Neural-network predictions for materials that may not exist (not first-principles results).

1. divanadium carbide (P-3m1, trigonal): ML-DFT-PBEsol room-temperature resistivity 25 micro-ohm cm
2. Pt2Ni3Zr4N2 (Cmmm, orthorhombic): ML-DFT (r2SCAN) room-temperature resistivity 48 micro-ohm cm
3. Ag2Zr5C3 (R-3m, rhombohedral): ML-DFT-PBEsol room-temperature resistivity 54 micro-ohm cm
4. CuLa3Ge6 (R3c, rhombohedral): ML-DFT-PBEsol room-temperature resistivity 78 micro-ohm cm
5. Ir3Th7 (P1, triclinic): ML-DFT (r2SCAN) room-temperature resistivity 213 micro-ohm cm
6. Ga5NiTb3 (P-62m, hexagonal): ML-DFT (r2SCAN) room-temperature resistivity 38 micro-ohm cm
7. Y2Te7 (Cmcm, orthorhombic): ML-DFT (r2SCAN) room-temperature resistivity 31 micro-ohm cm
8. La4Ni6P8PtRh (P-3m1): ML-DFT (r2SCAN) room-temperature resistivity 50 micro-ohm cm